{"formula": "TiN(001) on top of LiCl(110)", "xc": "ML-r²SCAN+rVV10 with HSE06 band edges", "electron barrier [eV]": 2.65}
{"formula": "Pb(111) on top of Si2N2O(010)", "xc": "ML-r²SCAN+rVV10 with HSE06 band edges", "electron barrier [eV]": 4.26}